Rough figures, taken from calculations and perturbed at random

compound & space group & system & theory & remark & position of the -6/-8 level above the VBM [eV] \\
\hline
HfO2 & Pca21 & Ta at a site normally held by Hf paired with one Sc atom in place of a host Hf atom at nearest-neighbour distance & approximate HSE06 & some electrons of Sc_Hf–Ta_Hf(-6) may be the host's own; Sc_Hf–Ta_Hf(-6) may not be converged; some electrons of Sc_Hf–Ta_Hf(-8) may be the host's own; Sc_Hf–Ta_Hf(-8) may not be converged & 5.98 \\